Compound, Space group, Method, mh* (DOS) [m0]
ordered Ba0.5Sr0.5Hf0.5Zr0.5O3, "Fm-3m, #225", ML-r2SCAN+rVV10, 7
C6H4IN3, "P2_1/c, #14", ML-r2SCAN+rVV10, 6
CaFe2WO6, P21/c, ML-r2SCAN meta-GGA, 16
La1 O3 Rh1, "R3c, #161", ML-r2SCAN meta-GGA, 5
Cr2(PO4)I, P21/c, ML-r2SCAN+U, 12
Bi1 Cl6 Ge1, "R-3, #148", ML-r2SCAN+U, 5
C6 K1 Li3 O12 Sr1, "C2/c, #15", ML-r2SCAN+U, 11
K1 Na1 O3 Pb1, "P2_1, #4", ML-r2SCAN meta-GGA, 10
Ge1 Sc4 Te7, "P-3m1, #164", ML-r2SCAN+rVV10, 1.0
Bi3 Cs6 F18 K2 Tl1, "P-1, #2", ML-r2SCAN meta-GGA, 3.3
CuH16C18SBrN3, Pmc21, ML-r2SCAN+rVV10, 7
C24H24CsN6O8S2, "P-1, #2", ML-r2SCAN+rVV10, 9